Machine-learning estimates, not calculations

Within ML-HSE06, a complex of substitutional Nb on the Zr sublattice and a Co_i interstitial in monoclinic ZrO2 [P21/c] is found to have a Fermi-level-dependent binding energy at mid-gap of -0.11 eV. Within estimated HSE06, Bi at a Si site paired with I at a Si site in 4H-SiC [P63mc] is found to have a stabilization energy of the pair in Bi_Si(-1) + I_Si(-1) → Bi_Si–I_Si(-2) of 0.17 eV. Within ML-estimated HSE06, interstitial Li and Te on the As sublattice side by side in zinc-blende GaAs is found to have a binding energy when E_F lies at the valence band's top of -0.34 eV. Within surrogate HSE06, the first-neighbour pair formed by a single B atom replacing Si and a vacant Si site in β-Si3N4 is found to have a pair binding energy (B_Si(-1) + v_Si(0) → B_Si–v_Si(-1)) of 0.75 eV. A Cu_i interstitial beside K in place of one Si atom in diamond cubic Si [Fd-3m] was studied in surrogate HSE06, where its binding energy (attraction positive) for K_Si(+1) + Cu_i(+1) → K_Si–Cu_i(+2) equals 0.53 eV. Within ML-estimated HSE06, an empty Al lattice site directly beside P occupying one Al site in sapphire (Al2O3) is found to have a defect-pair binding energy for P_Al(-2) + v_Al(-3) → P_Al–v_Al(-5) of -1.12 eV. Within ML-predicted HSE06, F occupying one N site adjacent to one C atom in place of a host Ga atom in wurtzite GaN is found to have a binding energy (attraction positive) for C_Ga(+1) + F_N(0) → C_Ga–F_N(+1) of 2.09 eV. Tungsten in place of one hafnium atom paired with a H_i interstitial in polar orthorhombic HfO2 was studied in ML-HSE06, where its energy released by the reaction W_Hf(+2) + H_i(+1) → W_Hf–H_i(+3) equals -0.07 eV. The K interstitial with substitutional Se on the O site as its nearest neighbour in rock-salt MgO was studied in ML-estimated HSE06, where its energy lowering upon pairing, Se_O(+2) + K_i(+1) → Se_O–K_i(+3) equals -0.54 eV. A nitrogen interstitial beside gallium substituting for nitrogen in wurtzite AlN was studied in ML-HSE06, where its defect-pair binding energy for Ga_N(0) + N_i(0) → Ga_N–N_i(0) equals 2.37 eV. The Re_Ge-Sn_Ge pair in SiGe, ordered as zinc blende (the real alloy is random) was studied in ML-estimated HSE06, where its binding energy (positive if they attract) (Fermi level at the conduction band's bottom) equals 0.08 eV. Within ML-predicted HSE06, Ta on Hf's site next to Zn on Zr's site in Hf0.5Zr0.5O2 in hafnia's polar orthorhombic form, with Hf and Zr in alternate (001) planes is found to have a binding energy (positive if they attract) (Ta_Hf(+1) + Zn_Zr(+2) → Ta_Hf–Zn_Zr(+3)) of 0.09 eV. The Si_Mo substitutional defect in the first coordination shell of one Ba atom in place of a host Mo atom in 2H-MoS2 [P63/mmc] was studied in ML-HSE06, where its energy released by the reaction Ba_Mo(-1) + Si_Mo(-1) → Ba_Mo–Si_Mo(-2) equals 1.22 eV. Within estimated HSE06, the Ga_O-F_i pair in bixbyite In2O3 is found to have a charge-conserving binding energy for Ga_O(+1) + F_i(-1) → Ga_O–F_i(0) of 1.2 eV. Within ML-estimated HSE06, a nearest-neighbor pair of Cu replacing a Zn atom and a Cu atom occupying a Zn site in wurtzite ZnO is found to have a binding energy for Cu_Zn(0) + Cu_Zn(0) → Cu_Zn–Cu_Zn(0) of 0.19 eV. Aluminum in place of one boron atom paired with interstitial potassium in BN [F-43m] was studied in ML-estimated HSE06, where its binding energy (positive if they attract) (between neutral defects) equals 0.1 eV.